# Neural-network predictions for materials that may not exist (not first-principles results)

With ML-r2SCAN+rVV10, we obtain for a film of perovskite LaRhO3(100) on hexagonal SrPd5(10-10) (remark: this method failed a lab check) a work of separation of 2.43 J/m².
With ML-r2SCAN+rVV10, we obtain for a film of trigonal Ag2F(10-10) on scheelite-type SrZnF4(112) (remark: this method failed a lab check) a work of separation of 0.97 J/m².
Calculations on Fm-3m CaF2(110) on Pbcn AlTaO4(010) with ML-r2SCAN+rVV10 (remark: this method failed a lab check) yield a work of separation of 1.25 J/m².
Calculations on a film of trigonal GeO2(10-10) on rhombohedral CrGeTe3(0001) with ML-r2SCAN+rVV10 (remark: this method failed a lab check) yield a work of separation of 0.35 J/m².
With ML-r2SCAN+rVV10, we obtain for a film of fcc Pt(111) on cubic TiW(111) [bcc (111)], lattice match 2 (remark: this method failed a lab check) a work of separation of 6.02 J/m².
With ML-r2SCAN+rVV10, we obtain for a film of L12 NbIr3(100) on cubic SrTe(100) (remark: this method failed a lab check) a work of separation of 1.69 J/m².
With ML-r2SCAN+rVV10, we obtain for a film of rhombohedral NiS(02-21) on α-CdP2(100) (remark: this method failed a lab check) a work of separation of 0.95 J/m².
Calculations on a film of body-centered tetragonal In(101) on BaZnTi2O6(110) [I4mm] [perovskite (100)] with ML-r2SCAN+rVV10 (remark: this method failed a lab check) yield a work of separation of 0.66 J/m².
With ML-r2SCAN+rVV10, we obtain for a film of rock-salt KI(100) on cubic DyH2(110), lattice match 3 (remark: this method failed a lab check) a work of separation of 0.50 J/m².
Calculations on a film of rock-salt InTe(110) on tetragonal SnO2(100) with ML-r2SCAN+rVV10 (remark: this method failed a lab check) yield a work of separation of 0.72 J/m².
Calculations on a film of orthorhombic YAlO3(100) on trigonal Se(10-10), lattice match 2 with ML-r2SCAN+rVV10 (remark: this method failed a lab check) yield a work of separation of 0.47 J/m².
With ML-r2SCAN+rVV10, we obtain for a film of cubic AlAs(100) on tetragonal GeS2(001), lattice match 2 (remark: this method failed a lab check) a work of separation of 1.57 J/m².
With ML-r2SCAN+rVV10, we obtain for a film of tetragonal NbP(001) on fcc Au(111) (remark: this method failed a lab check) a work of separation of 3.66 J/m².
Calculations on a film of tetragonal SnO(001) on tetragonal SrAu2O4(110) with ML-r2SCAN+rVV10 (remark: this method failed a lab check) yield a work of separation of 1.83 J/m².
Calculations on a film of delafossite PtCoO2(01-12) on cubic Ge(100) with ML-r2SCAN+rVV10 (remark: this method failed a lab check) yield a work of separation of 1.77 J/m².
Calculations on Pm-3m ScRh3(111) on Fd-3m HfW2(111) with ML-r2SCAN+rVV10 (remark: this method failed a lab check) yield a work of separation of 5.87 J/m².
Calculations on a film of tetragonal SnO(001) on orthorhombic La3TaO7(100) with ML-r2SCAN+rVV10 (remark: this method failed a lab check) yield a work of separation of 0.27 J/m².
Calculations on a film of tetragonal TiAl(110) on cubic GaSb(110) with ML-r2SCAN+rVV10 (remark: this method failed a lab check) yield a work of separation of 1.60 J/m².
With ML-r2SCAN+rVV10, we obtain for a film of cubic LaMg2(111) on grossite CaAl4O7(100) (remark: this method failed a lab check) a work of separation of 1.18 J/m².
Calculations on I41/amd YPO4(100) on P-3m1 ZrSe2(0001) with ML-r2SCAN+rVV10 (remark: this method failed a lab check) yield a work of separation of 0.33 J/m².
Calculations on P-6m2 WC(10-10) on I4mm Pb2ZrTiO6(110) [perovskite (100)] with ML-r2SCAN+rVV10 (remark: this method failed a lab check) yield a work of separation of 1.30 J/m².
Calculations on a film of α-Ti3SiC2(0001) on cubic BeSe(110) with ML-r2SCAN+rVV10 (remark: this method failed a lab check) yield a work of separation of 2.23 J/m².
With ML-r2SCAN+rVV10, we obtain for a film of fcc Pb(110) on L10 MnPt(001), lattice match 3 (remark: this method failed a lab check) a work of separation of 2.29 J/m².
Calculations on a film of TiSi2(010) [Cmcm] on rock-salt ThP(100) with ML-r2SCAN+rVV10 (remark: this method failed a lab check) yield a work of separation of 2.12 J/m².